Rough figures, taken from calculations and perturbed at random

Calculations on a nearest-neighbor pair of gallium at an aluminum site and gallium in place of one aluminum atom in α-Al2O3 with approximate HSE06 yield a charge transition level (+1/0) below the conduction band minimum of 7.9 eV.